Estimated by a model fitted to DFT

We ran estimated r2SCAN on migration of the Ga_C–Vac_C pair in rock-salt tantalum carbide in Fm-3m, no. 225 and found that its migration barrier is 4.12 eV.

When As_i diffusion in zinc-blende ZnS in F-43m, no. 216 (q = +1) is calculated with ML-r2SCAN, the migration barrier is 0.72 eV.

We ran ML-predicted r2SCAN on Zr_i diffusion in rhombohedral lanthanum aluminate in R-3c, no. 167 (q = +2) and found that its migration barrier is 1.68 eV.

When As_i diffusion in cuprite cuprous oxide in Pn-3m, no. 224 (q = -1) is calculated with surrogate r2SCAN, the migration barrier is 0.57 eV.

We ran surrogate r2SCAN on Cr_i diffusion in orthorhombic disilicon dinitride oxide in Cmc2_1, no. 36 (q = 0) and found that its migration barrier is 0.54 eV.

We ran ML-predicted r2SCAN on W migration by the interstitial mechanism in GaN in P63mc (wurtzite, charge +1) and found that its migration barrier is 1.21 eV.

We ran surrogate HSE06 on Ti_i diffusion in zinc telluride (q = +4) and found that its migration barrier is 1.55 eV.

We ran estimated r2SCAN on migration of the Fe_Ga–Vac_Ga pair in gallium arsenide (q = -3) and found that its migration barrier is 1.93 eV.

We ran ML-predicted r2SCAN on N_i diffusion in bixbyite indium oxide in Ia-3, no. 206 (q = -3) and found that its migration barrier is 2 eV.

When migration of the Ca_Si–Vac_Si pair in silicon (q = -1) is calculated with ML-HSE06, the migration barrier is 2.62 eV.

We ran ML-estimated r2SCAN on migration of the Cu_Ca–Vac_Ca pair in fluorite-type calcium fluoride in Fm-3m, no. 225 (q = -3) and found that its migration barrier is 1.71 eV.

When migration of the Ca_Ti–Vac_Ti pair in rutile titanium dioxide in P4_2/mnm, no. 136 (q = -6) is calculated with estimated HSE06, the migration barrier is 1.88 eV.

When Re_i diffusion in rutile tin dioxide in P4_2/mnm, no. 136 (q = +1) is calculated with ML-HSE06, the migration barrier is 1.73 eV.

We ran ML-predicted r2SCAN on As migration by the vacancy mechanism in Ni in Fm-3m (fcc, on Ni's site, paired with a vacancy of Ni) and found that its migration barrier is 1.21 eV.

We ran estimated r2SCAN on Be_i diffusion in cadmium telluride (q = +2) and found that its migration barrier is 0.61 eV.

When Mn_i diffusion in gallium phosphide (q = 0) is calculated with ML-predicted r2SCAN, the migration barrier is 0.53 eV.